Surrogate-model predictions

## W2C(111) [Pbcn]/NiB(111) [Cmcm] stack
ML-r2SCAN+rVV10 results
ideal work of separation: 4.07 J/m^2

## PrCd(100) [Pm-3m]/HoTe(100) [Fm-3m] stack
ML-r2SCAN+rVV10 results
ideal work of separation: 1.3 J/m^2